Machine-learning estimates, not calculations

Calculations on N substituting As and migrating via a As vacancy [-2] in zinc-blende AlAs with ML-estimated r2SCAN yield a migration enthalpy of 2.58 eV.
With ML-predicted r2SCAN, we obtain for C on interstitial sites with charge +4 in GeO2 (rutile) a rate-limiting migration barrier of 1.33 eV.
Calculations on F atom at an interstitial site carrying total charge +1 in GaAs (zinc-blende) with ML-estimated HSE06 yield a migration barrier of 1.7 eV.
With surrogate r2SCAN, we obtain for mobile interstitial In [+3] in Si [Fd-3m] (diamond-cubic) a rate-limiting migration barrier of 1.19 eV.
Calculations on interstitial B carrying total charge +3 in SiGe [F-43m] (ordered zinc-blende) with ML-r2SCAN yield a rate-limiting migration barrier of 0.61 eV.
With estimated r2SCAN, we obtain for vacancy-mediated I_Ni (V_Ni partner) in orthorhombic NiSi an activation energy for migration of 2.42 eV.
Calculations on P(i) with charge +1 in BeO (wurtzite) with ML-predicted r2SCAN yield a migration energy of 1.64 eV.
Calculations on Co_i carrying total charge +2 in anatase TiO2 with ML-r2SCAN yield a hopping barrier for long-range diffusion of 0.83 eV.
With ML-predicted HSE06, we obtain for Sb in interstitial configuration in charge state +1 in ZnS (zinc-blende) an energy barrier for diffusion (excluding formation) of 0.76 eV.
With ML-predicted r2SCAN, we obtain for Sn interstitial [0] in InGaAs2 [P-4m2] (ordered zinc-blende) a migration barrier of 0.61 eV.
With surrogate r2SCAN, we obtain for the 0 state of vacancy-assisted Se on O sites (with V_O) in HfO2 [Pca21] (polar orthorhombic) a rate-limiting migration barrier of 2.93 eV.
Calculations on Ni in interstitial configuration [+1] in monoclinic ZrO2 with ML-estimated HSE06 yield a migration barrier of 2.46 eV.
Calculations on substitutional Zn on the Si sublattice diffusing with a Si vacancy with charge 0 in SiC [F-43m] (3C) with ML-r2SCAN yield a long-range migration barrier of 4.93 eV.
Calculations on the +2 state of interstitial C atoms in Si3N4 [P63/m] (β-phase) with surrogate HSE06 yield a rate-limiting migration barrier of 1.1 eV.
With ML-estimated HSE06, we obtain for Cr on interstitial sites in charge state 0 in orthorhombic Si2N2O a hopping barrier for long-range diffusion of 0.41 eV.
Calculations on C migration by the vacancy mechanism in Sc2O3 [Ia-3] (bixbyite, on O's site, paired with a vacancy of O, charge +2) with surrogate r2SCAN yield an activation energy for migration of 1.81 eV.
With surrogate r2SCAN, we obtain for Ag in interstitial configuration, q = 0 in C [Fd-3m] (diamond-cubic) a diffusion barrier of 1.76 eV.
Calculations on sodium migration by the vacancy mechanism in In2O3 [Ia-3] (bixbyite, on In's site, paired with a vacancy of In, charge -5) with surrogate r2SCAN yield a kinetic barrier to long-range diffusion of 1.9 eV.
Calculations on interstitial Br diffusion in BAs [F-43m] (zinc-blende, charge +3) with ML-predicted r2SCAN yield a migration barrier of 2.35 eV.
With surrogate HSE06, we obtain for Zr in interstitial configuration carrying total charge +2 in LaAlO3 (rhombohedral) a migration barrier of 1.83 eV.
Calculations on Ti migration by the interstitial mechanism in MgO [Fm-3m] (rock-salt, charge +3) with surrogate HSE06 yield a diffusion barrier of 1.82 eV.
Calculations on I(O) diffusing via V(O), q = -1 in Y2O3 (bixbyite) with ML-estimated r2SCAN yield a migration barrier of 3.22 eV.
With surrogate r2SCAN, we obtain for P interstitial with charge -1 in ZnTe [F-43m] (zinc-blende) a migration barrier of 0.67 eV.
Calculations on vacancy-assisted Be on Nb sites (with V_Nb) in Nb (bcc) with ML-estimated r2SCAN yield a hopping barrier for long-range diffusion of 1 eV.
Calculations on diffusing S interstitials carrying total charge 0 in HfZrO4 [Pc] (ordered ferroelectric) with ML-predicted HSE06 yield a migration barrier of 0.92 eV.
Calculations on Br_i in charge state -1 in WSe2 (bulk 2H) with estimated r2SCAN yield a migration barrier of 1.2 eV.